Machine-learning estimates, not calculations

NbAs(001) grown on ZrGe2(010) by estimated r2SCAN+rVV10 => work of separation 4.4 J m-2
WSi2(101) grown on Co2MnGe(110) by estimated r2SCAN+rVV10 => work of separation 3.64 J m-2
LaP(100) grown on BaSnO3(100) by estimated r2SCAN+rVV10 => work of separation 2.57 J m-2
Ti5Si3(10-10) grown on ErMg(100) by estimated r2SCAN+rVV10 => work of separation 2.92 J m-2
Bi2Se3(0001) grown on PbF2(111) by estimated r2SCAN+rVV10 => work of separation 0.35 J m-2
Co2FeAl(111) grown on LaPb3(111) by estimated r2SCAN+rVV10 => work of separation 2.44 J m-2
Pm-3m YPt3(100) on I4/mmm Bi2O2Se(103) by estimated r2SCAN+rVV10 (remark: this method failed a lab check: work of separation) => work of separation 2 J m-2
P3121 Te(10-10) on P-31m BaSb2O6(11-20) by estimated r2SCAN+rVV10 => work of separation 0.39 J m-2